Estimates from a network trained on simulations for known or invented materials (not calculations).

Crystal; Space group; Case; Functional; Average LTC at 300 K excluding isotope scattering, from r2SCAN Boltzmann transport calculations [W/m-K]
MgCd3PoS3; I-4m2; temperature: 300; ML-r²SCAN+rVV10; 3.1